Surrogate-model predictions

Task: estimate the ML-r2SCAN+U result for KMnCrAsO5 (Cmc2_1).
Answer: bulk modulus B 67 GPa

Task: estimate the ML-r2SCAN+rVV10 result for amorphous Zr0.67La0.26Ti0.07O1.87 (remark: a learned potential made the glass).
Answer: mass density 5.62 g/cm³

Q: What does ML-r2SCAN+rVV10 give for the orthorhombic RuP2(010)/cubic Li2Se(110) interface (remark: this method failed a lab check)?
A: The work per unit area to separate the interface into two free surfaces is 0.71 J m⁻².

Q: What does ML-r²SCAN give for TcPd8 (Fmmm)?
A: The bulk modulus B is 192 GPa.

Q: What does ML-r2SCAN with HSE06 band edges give for the InP(110)/YIn3 interface (remark: this method failed a lab check)?
A: The n-type Schottky barrier is 0.13 eV.

Q: What does ML-HSE06 give for AgTa3O8 (Ibam)?
A: The estimated bandgap is 3.72 eV.

Q: What does ML-r2SCAN with HSE06's shift give for amorphous Si0.72B0.21Ti0.07O1.895 (remark: a learned potential made the glass; this method failed a lab check)?
A: The estimated Tauc optical gap is 5.34 eV.

Q: What does ML-r2SCAN with hybrid band edges give for the single-layer WSe2/a-Hf0.6Sr0.4O1.6 interface (remark: a learned potential made the glass; this method failed a lab check)?
A: The electron injection barrier is 2.74 eV.

Q: What does ML-RPBE give for the (110) surface of Ta4Ru5Sc (I-43m)?
A: The H adsorption energy (RPBE) is -0.79 eV.

Q: What does ML-r2SCAN+rVV10 give for NaTlGa2Te4 (P-3m1)?
A: The directionally averaged lattice thermal conductivity κl at 300 K for a monoisotopic composition (Peierls–Boltzmann equation, r2SCAN) is 0.85 W/mK.

Task: estimate the ML-r²SCAN result for Mn2Co2SiGe (Pnma).
Answer: bulk modulus B 155 GPa

Task: estimate the ML-r²SCAN result for YAgZnGa2 (I-4m2).
Answer: bulk modulus B 90 GPa

Q: What does ML-r²SCAN give for a (100)-oriented surface of Pr2NbO4(AsO4) (I-4m2)?
A: The NH3 adsorption energy using the regularized-restored SCAN (r²SCAN) functional is -1.16 eV.

Task: estimate the ML-r²SCAN result for Ag3(PO4)2 (P21/c) (remark: without LO-TO splitting).
Answer: highest optical phonon frequency at Γ 1069 cm-1

Q: What does ML-r²SCAN give for LiCuSi (P4bm)?
A: The bulk modulus B is 78 GPa.

Q: What does ML-r2SCAN+rVV10 give for the scheelite CaWO4(001)/X1-La2SiO5(100) interface (remark: this method failed a lab check)?
A: The work per unit area to separate the interface into two free surfaces is 0.94 J m⁻².